Machine-learning estimates, not calculations

crystal & space group & case & method & remark & result \\
\hline
diamond cubic Si & Fd-3m & N on Si's site next to interstitial Co & ML-predicted HSE06 & - & E$_{bind}$ for Fermi level at the conduction band minimum (positive = bound) 1.52 eV \\
m-hafnia & - & defect pair of a tantalum substitutional on hafnium and a sodium substitutional on hafnium & estimated HSE06 & shallow levels aren't counted & trap level E$_{t}$ − E$_{v}$ (0/2-) 1.39 eV \\